Estimated by a model fitted to DFT

- rock-salt ZrN, vacancy-assisted diffusion of substitutional Ga on N sites: ML-predicted DFT-r2SCAN migration barrier 3.74 eV
- InP [F-43m], Te migration by the interstitial mechanism, zinc-blende, charge +2: ML-predicted DFT-r2SCAN migration barrier 1.24 eV
- corundum Al₂O₃, Cl interstitial migration, +3 charge state: ML-predicted DFT-r2SCAN migration barrier 2.7 eV
- Si, B interstitial migration, +3 charge state: ML-estimated DFT-HSE06 migration barrier 0.44 eV
- 4H-SiC, vacancy-assisted diffusion of substitutional O on C sites, -1 charge state: ML-estimated DFT-HSE06 migration barrier 3.49 eV
- GaSb, F interstitial migration, -1 charge state: ML-DFT-HSE06 migration barrier 0.92 eV
- W, vacancy-assisted diffusion of substitutional Li on W sites: ML-estimated DFT-r2SCAN migration barrier 1.71 eV
- BN [P63/mmc], Cr migration by the interstitial mechanism, hexagonal, charge +1: ML-DFT-r2SCAN migration barrier 0.35 eV
- AlN, P interstitial migration, +1 charge state: surrogate DFT-r2SCAN migration barrier 1.22 eV
- GaAs, vacancy-assisted diffusion of substitutional O on As sites, +2 charge state: surrogate DFT-HSE06 migration barrier 2.45 eV
- AlAs [F-43m], Zn migration by the interstitial mechanism, zinc-blende, charge 0: ML-DFT-HSE06 migration barrier 0.83 eV
- rhombohedral YOF, As interstitial migration, +3 charge state: estimated DFT-r2SCAN migration barrier 1.87 eV
- hexagonal La₂O₃, Si interstitial migration, -2 charge state: ML-DFT-HSE06 migration barrier 1.23 eV
- Sc2O3 [Ia-3], Hf migration by the vacancy mechanism, bixbyite, on Sc's site, paired with a vacancy of Sc, charge -2: ML-predicted DFT-r2SCAN migration barrier 3.15 eV
- tetragonal SrTiO₃, vacancy-assisted diffusion of substitutional P on O sites, +1 charge state: ML-predicted DFT-r2SCAN migration barrier 1.77 eV
- SnO2 [P42/mnm], Cd migration by the interstitial mechanism, rutile, charge +2: ML-estimated DFT-r2SCAN migration barrier 0.15 eV